Within ML-DFT-r2SCAN, Ti2Cd2SrO7 (space group Imm2) is found to have a gap slope with pressure of 8 meV/GPa.

MoZrCa2O6 (space group I4/mmm) was studied in ML-r²SCAN+U, where its gap slope with pressure equals -7 meV/GPa.

Mn2LaNTe2 (space group Imm2) was studied in ML-DFT-r2SCAN, where its gap slope with pressure equals -58 meV/GPa.

Within ML-r²SCAN+rVV10, ordered Mg0.2Cd0.8Te (space group I-4m2) is found to have a gap slope with pressure of 77 meV/GPa.